Surrogate-model predictions for known or invented materials (not first-principles results):

a-HfO2–crystalline MoWN2 interface / ML-r2SCAN (remark: a learned potential made the glass) / unrelaxed W_ad: 2.46 J m-2
Hf3Os on amorphous HfO2 / ML-r2SCAN (remark: a learned potential made the glass) / unrelaxed W_ad: 3.68 J m-2
a-ZrO2–crystalline CdRh interface / ML-r2SCAN (remark: a learned potential made the glass) / unrelaxed W_ad: 1.07 J m-2
a-HfSiO4–crystalline W3Zr interface / ML-r2SCAN (remark: a learned potential made the glass) / unrelaxed W_ad: 2.49 J m-2
InCa on amorphous ZrO2 / ML-r2SCAN (remark: a learned potential made the glass) / unrelaxed W_ad: 2.63 J m-2
a-HfO2–crystalline Nb3VN4 interface, with 4.5 O/nm² at the interface / ML-r2SCAN (remark: a learned potential made the glass) / unrelaxed W_ad: 4.06 J m-2
Cd3Ti on amorphous Al2O3 with 2 O/nm² between them / ML-r2SCAN (remark: a learned potential made the glass) / unrelaxed W_ad: 1.91 J m-2
Co3Sb on amorphous HfO2 / ML-r2SCAN (remark: a learned potential made the glass) / unrelaxed W_ad: 0.33 J m-2
a-ZrO2–ReMo interface / ML-r2SCAN (remark: a learned potential made the glass) / unrelaxed W_ad: 3.01 J m-2
a-ZrO2–largely disordered V3Y interface / ML-r2SCAN (remark: a learned potential made the glass) / unrelaxed W_ad: 4.58 J m-2
Pt3Ba on amorphous HfSiO4 / ML-r2SCAN (remark: a learned potential made the glass) / unrelaxed W_ad: 1.24 J m-2
Lu3Pt on amorphous HfSiO4 with 7 O/nm² between them / ML-r2SCAN (remark: a learned potential made the glass) / unrelaxed W_ad: 2.90 J m-2
largely disordered Nb3Os on amorphous Al2O3 / ML-r2SCAN (remark: a learned potential made the glass) / unrelaxed W_ad: 3.23 J m-2
a-HfO2–crystalline ScOsN2 interface / ML-r2SCAN (remark: a learned potential made the glass) / unrelaxed W_ad: 2.56 J m-2
a-HfO2–LuAu interface / ML-r2SCAN (remark: a learned potential made the glass) / unrelaxed W_ad: 3.15 J m-2
a-ZrO2–V3Ta interface / ML-r2SCAN (remark: a learned potential made the glass) / unrelaxed W_ad: 3.94 J m-2
a-HfO2–Ba3Ta interface / ML-r2SCAN (remark: a learned potential made the glass) / unrelaxed W_ad: 2.51 J m-2
LaZn on amorphous HfSiO4 / ML-r2SCAN (remark: a learned potential made the glass) / unrelaxed W_ad: 2.34 J m-2
a-ZrO2–Sc3Hf interface, with 7 O/nm² at the interface / ML-r2SCAN (remark: a learned potential made the glass) / unrelaxed W_ad: 3.98 J m-2
a-HfSiO4–Co3V interface / ML-r2SCAN (remark: a learned potential made the glass) / unrelaxed W_ad: 1.50 J m-2
RuPt on amorphous ZrO2 / ML-r2SCAN (remark: a learned potential made the glass) / unrelaxed W_ad: 1.80 J m-2
a-Al2O3–WLu interface / ML-r2SCAN (remark: a learned potential made the glass) / unrelaxed W_ad: 3.41 J m-2
a-ZrO2–Sc3Mn interface / ML-r2SCAN (remark: a learned potential made the glass) / unrelaxed W_ad: 4.60 J m-2
a-HfSiO4–crystalline Ta3NbC4 interface / ML-r2SCAN (remark: a learned potential made the glass) / unrelaxed W_ad: 1.20 J m-2